According to ML-DFT-r2SCAN, intermetallic Sc₂Fe₃Al(201̄) (space group C2, no. 5) has a surface energy γ of 1.89 J/m². According to ML-DFT-r2SCAN, the neutral Hf vacancy in Li₇Hf₈AlSi₈Pd₁₆ (space group Pmmm, no. 47) (Hf-rich) has a formation energy E_f of 2.32 eV. According to an ML model of a dielectric-dependent hybrid + spin-orbit coupling, NaNbO3/LaScO3 on GdScO3(001) (remark: this method failed a lab check) has a ΔE_v (first layer relative to the second layer) of 0.02 eV. According to ML-r2SCAN with HSE06's shift, amorphous Hf73Al22Zr5 oxide (remark: a learned potential made the glass; this method failed a lab check) has an estimated optical band gap (Tauc) of 5.50 eV.